Values estimated by a neural network:

ML-r2SCAN + SOC predicts that rhombohedral Cu3SrCl8 (R-3m) has a hole-band spin splitting of 0.00 meV.
ML-DFT-r2SCAN gives tetragonal Ni8MgErCa4Ge6 (P-4m2) an Im ε_inter at ħω = 5 eV of 6.36.
ML-DFT-r2SCAN predicts that trigonal Y8Si24Ge5O5 (P-31m) has an optical birefringence of 0.163.
ML-r2SCANh gives orthorhombic AgRaNi6Ge8O24 (Amm2) a mass per unit volume of 5.85 g/cm^3.